# Predictions of a model fitted to DFT for real and hypothetical materials

cubic RbCl (100) with a pyrite-type RuTe2 (100) overlayer; ML-r2SCAN+rVV10 with HSE06 band edges; conduction offset (film less substrate) -3.6 eV